compound  space group  system  theory  remark  result
ScCo on Si(001), with segregated Cl  -  -  ML-r2SCAN with HSE06 band edges  this method failed a lab check  n-SBH 0.24 eV
InₓAl₁₋ₓAs (x = 0.4375)/AlₓGa₁₋ₓAs (x = 0.375) heterojunction on a (001) GaAs substrate  -  -  ML-HSE06+SOC  this method failed a lab check  conduction band offset E_c(Al₀.₃₇₅Ga₀.₆₂₅As) − E_c(In₀.₄₃₇₅Al₀.₅₆₂₅As) 0.13 eV
Y₃TiIn₅  #187  -  ML-r2SCAN  -  Drude plasma energy ħΩ_p 2.38 eV
amorphous Ge₁₇Si₆Sb₅Se₁₇S₅₅  -  -  ML-r2SCAN+D3  a learned potential made the glass  predicted energy gap excluding band tails 2.21 eV
NaSrMo₂H₂F₁₄  #5  at 300 K  ML-r2SCAN+U  -  monoisotopic lattice thermal conductivity 0.83 W m⁻¹ K⁻¹
Si₂CLa (101)  #122  -  ML-r2SCAN+rVV10  -  γ_surf 1.09 J/m2
dimolybdenum nitride/6H-SiC(0001) stack  -  -  ML-r2SCAN with HSE06 band edges  this method failed a lab check  n-SBH 1.19 eV
CuPdS₂  #47  -  ML-r2SCAN+U  -  bulk modulus 99 GPa
rhodium(100) [Fm-3m]/molybdenum phosphide (10-10) [P-6m2]  -  -  ML-r2SCAN+rVV10  this method failed a lab check  work of separation 4.85 J/m2
InPt₄Zn₅  #51  -  ML-r2SCAN  -  predicted electronic band gap 0.00 eV
H33PdC24N3O2  P-1  -  ML-r2SCAN+rVV10  -  predicted electronic band gap 2.62 eV
β-Al0.75In0.25GaO3/β-Al1.25In0.5Ga0.25O3 on β-Ga2O3(001)  -  -  an ML model of a dielectric-dependent hybrid+SOC  this method failed a lab check  valence band offset E_v(β-Al₀.₇₅In₀.₂₅GaO₃) − E_v(β-Al₁.₂₅In₀.₅Ga₀.₂₅O₃) 0.07 eV
TlLaFeWO₆  #4  -  ML-r2SCAN+U  -  hole mass 7.7 m0
AgInSiSe₄  #82  at 300 K  ML-r2SCAN  -  monoisotopic lattice thermal conductivity 1.86 W m⁻¹ K⁻¹
MgIn₂O₄  #76  -  ML-GW (G₀W₀@r2SCAN)  -  predicted electronic band gap 3.78 eV
Ag₂BeSiSe₄  #121  beryllium antisite on the silicon site, in the growth that favours it most  ML-r2SCAN with HSE06 band edges  further charges may be stable  formation energy for E_F in the middle of the band gap 0.36 eV
BeHf3C2N2  I4/mmm  (100) surface  ML-r2SCAN  -  electron work function 3.64 eV
K₃RbNp₂Se₆  #12  -  ML-r2SCAN+rVV10  -  hole mass 8.2 m0
lanthanum hexaboride (111) [Pm-3m]/boron arsenide (100) [F-43m]  -  -  ML-r2SCAN+rVV10  this method failed a lab check  work of separation 1.58 J/m2
KMgH₃ (01-15)  #166  from the bulk band edges  ML-HSE06  -  valence band maximum below the vacuum level 5.35 eV
BaZnSi₂HgS₇  #167  -  ML-r2SCAN  -  bulk modulus 37.9 GPa
Ti₅PtZn₂  #139  -  ML-r2SCAN  -  predicted electronic band gap 0.00 eV
TlAgAl₂Si₂O₈  #146  -  ML-r2SCAN  -  hole mass 11.0 m0
yttrium diboride (10−11) (aluminium diboride structure)–silver(111) interface  -  -  ML-r2SCAN+rVV10  this method failed a lab check  work of separation 2.05 J/m2
Bi2Se2S  R-3m  (0001) surface, from the bulk band edges  ML-r2SCAN+rVV10  -  valence band maximum below the vacuum level 5.73 eV
HfVIr (101)  #74  -  ML-r2SCAN  -  γ_surf 2.87 J/m2
TaAl6Cu5O16  C2/m  -  ML-r2SCAN  without LO-TO splitting  highest-frequency Γ mode without LO–TO splitting 818 1/cm
SrCaIrAl (11-20)  #160  -  ML-r2SCAN+rVV10  -  electron work function 3.04 eV
In₃AsTeSe₂  #8  -  ML-HSE06  -  predicted electronic band gap 0.97 eV
K₂RbMgScTl₂Br₁₂  #2  -  ML-r2SCAN+rVV10  -  hole mass 3.9 m0
a-Hf₂Sc₂O₇/gallium nitride  -  -  ML-r2SCAN with hybrid band edges  a learned potential made the glass; this method failed a lab check  conduction-band offset ΔE_c (Hf₂Sc₂O₇ relative to GaN) 1.80 eV
I4/mcm Mo2B(211) on Amm2 BaTiO3(100), fit 2  -  -  ML-r2SCAN+rVV10  this method failed a lab check  work of separation 2.16 J/m2